ML estimates for materials that may not exist (not calculations)

| Compound | Symmetry | Theory | Result |
|---|---|---|---|
| triclinic C₂₂H₁₈CuN₁₀O₁₄Se₄ | P-1 | ML-r2SCAN+rVV10 shifted to the HSE06 gap | estimated onset above band gap 0.210 eV |
| tetragonal BaAu₄Al₈ | I4/mmm | ML-r²SCAN | elastic constant (C66) 54.6 GPa |